Calculated results with some random noise added

approximate HSE06 gives an O–Re defect pair (O_{S}–Re_{Mo}) in molybdenite (molybdenum disulphide) in No. 194 (remark: the donor level of Re_Mo is probably too deep) a complex binding energy (energy released on pairing) for neutral pair from neutral constituents of -0.04 eV.

approximate HSE06 predicts that a Mg–Zr defect pair (Mg_{Hf}–Zr_{Hf}) in hafnia in No. 29 (remark: the host may rearrange around Mg_Hf(0)) has a complex binding energy (energy released on pairing) for (Mg_{Hf}-Zr_{Hf})^× from Mg_{Hf}^× + Zr_{Hf}^× of 0.3 eV.

approximate HSE06 gives a B–H defect pair (B_{C}–H_{i}) in 4H-silicon carbide a complex binding energy (energy released on pairing) for (B_{C}-H_{i})′′ from B_{C}′ + H_{i}′ of -0.3 eV.

approximate HSE06 predicts that a Mg–vacancy defect pair (Mg_{Al}–V_{Al}) in rhombohedral perovskite LAO (remark: the host may rearrange around Mg_Al–v_Al(+2); the host may rearrange around v_Al(+2); a lower state of v_Al(+2) may be missing) has a complex binding energy (energy released on pairing) for Fermi level at the valence band maximum of 0.82 eV.

approximate HSE06 predicts that an Y–Y defect pair (Y_{Zr}–Y_{Zr}) in monoclinic zirconium dioxide in No. 14 has a complex binding energy (energy released on pairing) for neutral pair from neutral constituents of 2.31 eV.

approximate HSE06 gives a N–F defect pair (N_{Ge}–F_{i}) in diamond-cubic germanium a complex binding energy (energy released on pairing) for neutral pair from neutral constituents of 1.48 eV.

approximate HSE06 gives B on Ge's site next to B on Si's site in zinc-blende SiGe in F-43m (an ordered alloy) (remark: B_Si(-1) can rearrange into a lower defect) a complex binding energy (energy released on pairing) for neutral pair from neutral constituents of -0.72 eV.

approximate HSE06 predicts that an Al–Cu defect pair (Al_{Si}–Cu_{i}) in diamond cubic silicon in No. 227 has a complex binding energy (energy released on pairing) for (Al_{Si}-Cu_{i})^× from Al_{Si}′ + Cu_{i}^• of 0.83 eV.

approximate HSE06 predicts that a C–Mg defect pair (C_{O}–Mg_{Al}) in α-aluminum oxide in No. 167 has a complex binding energy (energy released on pairing) for (C_{O}-Mg_{Al})^× from C_{O}^• + Mg_{Al}′ of 0.4 eV.

approximate HSE06 predicts that a Ge–N defect pair (Ge_{Ga}–N_{O}) in β-gallium(III) oxide has a complex binding energy (energy released on pairing) for neutral pair from neutral constituents of 2.94 eV.

approximate HSE06 predicts that a P–H defect pair (P_{Si}–H_{i}) in hafnium orthosilicate in No. 141 (remark: the host may rearrange around P_Si–H_i(-6); some electrons of P_Si–H_i(-6) may be the host's own; P_Si–H_i(-6) may not be converged; some electrons of P_Si(-5) may be the host's own; P_Si(-5) may not be converged) has a complex binding energy (energy released on pairing) for (P_{Si}-H_{i})′′′′′′ from P_{Si}′′′′′ + H_{i}′ of 0.1 eV.

approximate HSE06 gives N on Se's site next to Ta on W's site in 2H-WSe2 in P63/mmc a complex binding energy (energy released on pairing) for (N_{Se}-Ta_{W})′ from N_{Se}^× + Ta_{W}′ of -0.28 eV.